# Values estimated by a neural network for materials that may not exist (not simulated directly)

Sr₂SnP₂ in P2₁/c, #14 by ML-r2SCAN+rVV10 -> shear modulus 27.8 GPa
Ti₂(CN₂)₃ in R3̄c, #167 by ML-DFT-r2SCAN -> shear modulus 42.1 GPa
Ta₄MoRe₅ in P4/mmm, #123 by ML-DFT-r2SCAN -> shear modulus 152 GPa
Sc5AlFeSnPd3 in R-3m by ML-DFT-r2SCAN -> shear modulus 37.6 GPa